Estimates, from a fitted model

compound | ML-estimated hardness H [gigapascals]
HfTaTiAl$_5$MoN 7.0
Pm$\bar{3}$m Mo$_{0.05}$W$_{0.95}$N$_{0.94}$ 21.0
FeCoNiPd$_{0.05}$Pt$_{0.95}$ 1.99
LiNbSe$_2$O$_9$ 4.18
PIrS 18.2
PrB12 33.6
Cu$_{0.05}$As$_{0.38}$Bi$_{1.52}$Te$_{2.9}$ 0.85
Ta1.07Fe0.93P 11.2
Ta0.8V0.2C 34.5
GdMn$_2$B$_2$ 8.4
RhMnFeCuNi 2.90
Al$_4$GeC$_4$ 9.7
BaB$_4$ 22.5
Rb$_{11}$Er$_3$S$_2$F$_{28}$ 1.47
NbV$_2$ 4.52
CdGa 0.80
TmRh3Si 6.1
Pm-3m CeO6 2.95
Ce2B5 15.7
CCrS$_3$ 3.23
F$\bar{4}$3m LiScSi 5.7
Tl$_9$SbSe$_6$ 0.76
HfZrV 3.23
Nb0.9Rh0.1 4.06